At the ML-r2SCAN meta-GGA level, a (151)-oriented surface of W3PtCu3 (space group Cmcm) shows an O adsorption energy (r2SCAN) of -1.70 eV. According to ML-r2SCAN meta-GGA, amorphous La26.7Ta11.4O48.2N13.6 (remark: a learned potential made the glass) has a ΔE_form of -2.88 eV atom⁻¹. At the ML-r²SCAN+rVV10 level, amorphous Ga50Se50 oxide (remark: a learned potential made the glass) shows a Young's modulus (Y) of 50.4 GPa. At the ML-r²SCAN+rVV10 with HSE06 band edges level, Cu3Au(111)/1L phosphorene (remark: this method failed a lab check) shows an electron barrier height of 0.45 eV.